ML-DD-RSH-CAM gives Br on S's site in PtS2 (R-3m) (remark: further charges may be stable) an E_CBM - E(+/0) of 0.65 eV.
ML-r2SCAN+U gives Cu2(HPO3)F2 (No. 62) (at 300 K) a median phonon lifetime (heat-carrying modes) of 3.92 ps.
ML-HSEsol predicts that thallium magnesium fluoride (Tl6MgF8) (No. 225) has an average volume per atom of 21.2 Å³ per atom.
ML-DFT-HSE06 predicts that the (110) face of barium indium phosphide (Ba5In2P6) (No. 55) (from the bulk band edges) has an E_vac − E_CBM of 2.11 eV.
ML-DFT-HSE06 predicts that Rb2GeSe3(1-11) surface (No. 2) (from the bulk band edges) has an E_vac − E_CBM of 2.28 eV.
ML-DFT-r2SCAN gives Sc3BC (No. 194) (remark: probably metallic, and in good metals electrons carry most of the heat) a theoretical minimum κL of 1.50 W/m-K.
ML-DFT-r2SCAN gives Ce31CrO32Se16 (P4mm) a maximum magnetic moment on an individual atom of 3.06 μB.
ML-DFT-r2SCAN predicts that radium calcium tantalum oxide (Ra2CaTaO6) (No. 12) has an electronic density of states at the Fermi level N(EF) of 0.600 per eV per atom.
ML-r2SCAN+rVV10 with HSE06 band edges predicts that Fm-3m LiF(100) on Fm-3m GeTe(100) has a conduction band discontinuity ΔEc (positive if higher in LiF) of 5.98 eV.
ML-r2SCAN + SOC predicts that strontium titanium oxide (Sr3Ti2O7) (No. 60) has a spin-orbit-induced spin splitting in the valence band of 0.00 meV.
ML-DFT-r2SCAN gives TaZnAs4W5 (No. 174) an ε2^inter(3 eV) of 18.6.
ML-r2SCAN shifted to the HSE06 gap gives radium gadolinium oxide (RaGd2O4) (No. 62) a long-wavelength Δn of 0.030.